Output of a DFT surrogate for known or invented materials (not first-principles results).

| formula | symmetry | case | functional | remark | result |
|---|---|---|---|---|---|
| Mn | Im-3m, #229 | dilute solid solution of copper | ML-DFT (r2SCAN) | - | ΔH_sol (elemental solute reference) 0.10 eV |
| tetragonal Ba2HfS4(001) with a rock-salt LiI(110) overlayer | - | - | ML-r2SCAN+rVV10 | this method failed a lab check | interfacial work of separation 0.50 J/m2 |
| monolayer SnO on Pt(100) | - | - | ML-r2SCAN+rVV10 with HSE06 band edges | this method failed a lab check | E_c − E_F at the interface 2.04 eV |
| P6/mmm La10Si8O3(10-10) on Fm-3m La(110) | - | - | ML-r2SCAN+rVV10 | this method failed a lab check | interfacial work of separation 1.91 J/m2 |
| CsZnPuSe3 | C2 | Cs vacancy, in the growth that favours it most | ML-r2SCAN+rVV10 with HSE06 band edges | further charges may be stable | E_form (E_F at midgap) 0.33 eV |
| ScHfOs2 | Fm-3m | (111) surface | ML-DFT (r2SCAN) | - | WF 3.66 eV |
| Sc3YO6 (scandium yttrium oxide) | Pmn2_1, #31 | - | ML-r2SCAN, quasi-harmonic to first order | - | r²SCAN orientation-averaged coefficient of linear thermal expansion at 300 K 8.8 10⁻⁶/K |
| Zr5Al4Fe5AgPb3 | Pnma | (100) surface | ML-DFT (r2SCAN) | - | WF 4.12 eV |
| CsScZnTe3 | P21 | - | ML-DFT (r2SCAN) | - | isotropic average of the lattice thermal conductivity tensor at 300 K without isotopic disorder (phonon Boltzmann equation, r2SCAN meta-GGA) 0.77 W/mK |
| intermetallic Ba8AgAu5(102) slab | I-4, #82 | - | ML-DFT (r2SCAN) | - | surface energy 0.43 J/m2 |
| ZrSiTe contact to 1L ZrNCl | - | - | ML-r2SCAN+rVV10 | - | W_ad (unrelaxed) 0.22 J/m2 |
| La3NbO7 (lanthanum niobium oxide) | Cmcm, #63 | lanthanum vacancy migration, ion charge: 3, path: the easiest | ML-HSE06 on a learned potential's paths | - | barrier height for migration 1.66 eV |
| cubic Lu2O3(100) with an orthorhombic YAlO3(100) overlayer | - | - | ML-r2SCAN+rVV10 | this method failed a lab check | interfacial work of separation 1.95 J/m2 |
| CaSnO3 (calcium tin oxide) | R3c, #161 | - | ML-GW (G0W0@r2SCAN) | - | predicted E_g 4.69 eV |
| a-SiO2/AlFe interface | - | - | ML-DFT (r2SCAN) | a learned potential made the glass | W_sep (unrelaxed) 0.70 J/m2 |
| SrGa2O4 (strontium gallium oxide) | P2_1, #4 | strontium diffusing interstitially, ion charge: 2, path: the easiest | ML-r2SCAN on a learned potential's paths | - | barrier height for migration 0.81 eV |
| Fr2RbGdCl6 (francium rubidium gadolinium chloride) | Fm-3m, #225 | - | ML-r2SCAN+rVV10 | - | effective mass of electrons 14.5 m₀ |
| amorphous Si0.71Al0.23Y0.06O1.304N0.368 | - | - | an ML model of a learned potential | - | specific mass 2.73 g/cm³ |
| Rb3BP2 | C2/c, #15 | - | ML-DFT (PBEsol) | - | G 7.7 GPa |
| amorphous Al78Sc22 oxynitride with 29% N | - | - | ML-DFT (r2SCAN) | a learned potential made the glass | energy of formation -2.62 eV/atom |
| RbScS2 | R-3m | neutral S vacancy, S-rich | ML-hybrid DFT (HSE06) | - | formation energy E_f 4.72 eV |
| YScO3 | R-3 | (10-11) surface | ML-DFT (r2SCAN) | - | surface energy 1.44 J/m2 |
| a-ZrO2/CuHf interface, interfacial oxygen 2 nm⁻² | - | - | ML-DFT (r2SCAN) | a learned potential made the glass; this method failed a lab check | gate electrode EWF 3.64 eV |
| intermetallic Ir3Ga4Al(111) slab | P-4n2, #118 | - | ML-DFT (r2SCAN) | - | WF 4.58 eV |
| P2/c ScTaO4(110) on P63/mmc SrIn2P2(10-10) | - | - | ML-r2SCAN+rVV10 with HSE06 band edges | - | valence-band offset (film minus the substrate) -4.98 eV |
| intermetallic V2FePd8 | C2/m, #12 | - | ML-DFT (r2SCAN) | - | bulk modulus K 179 GPa |
| NiHf2O6 (nickel hafnium oxide) | P2_12_12, #18 | (111) face | ML-r2SCAN+U+rVV10 | - | surface energy 1.67 J/m2 |
| amorphous Ge8Sb11Sn6Se75 | - | - | ML-r2SCAN+rVV10 | a learned potential made the glass | gravimetric density 4.65 g/cm³ |
| Ag2CdSiS4(001) slab | I-42m, #121 | - | ML-DFT (r2SCAN) | - | ΔE_Cl* (r2SCAN) 0.52 eV |
| MoNi4/Si(100) interface, with F segregated at the interface | - | - | ML-r2SCAN with HSE06 band edges | this method failed a lab check | E_c − E_F at the interface 0.60 eV |
| Ba6SrSb5As2 | C2/m, #12 | - | ML-r2SCAN+rVV10 | - | predicted E_g 0.00 eV |
| amorphous As28Si72 | - | - | ML-r2SCAN+rVV10 | a learned potential made the glass | Young's modulus of elasticity 78 GPa |